# Approximate values from a learned model for possibly hypothetical materials (not first-principles results)

B₈Na₄Nb₃O₂₄P (space group P1, No. 1), V_B (q = 0), boron chemical potential at its upper limit by ML-r²SCAN → defect formation energy 8.68 eV
CoIrNd₃S₇ (space group P6₃, No. 173), V_S (q = 0), sulfur chemical potential at its upper limit by ML-r²SCAN → defect formation energy 2.22 eV
CO₃₂Si₇Zn₁₆ (space group Cm, No. 8), V_O (q = 0), oxygen chemical potential at its upper limit by ML-r2SCANh → defect formation energy 3.75 eV
GeN₄Sr₄ (space group P1̄, No. 2), V_N (q = 0), nitrogen chemical potential at its upper limit by ML-r²SCAN → defect formation energy 1.70 eV
quasi-skutterudite Rh₄Sn₁₃Sr₃ (space group Pm3̄n, No. 223), V_Rh (q = 0), rhodium chemical potential at its upper limit by ML-r²SCAN → defect formation energy 2.33 eV
Ba12ZrAs3N4 (space group Cmm2), neutral N vacancy, N-rich by ML-r²SCAN → defect formation energy 2.46 eV
GeTeTm₂ (space group R3̄m, No. 166), V_Te (q = 0), tellurium chemical potential at its upper limit by ML-r2SCAN+rVV10 → defect formation energy 4.36 eV
ZrGeSi (space group Fdd2), neutral Ge vacancy, Ge-rich by ML-r²SCAN → defect formation energy 1.99 eV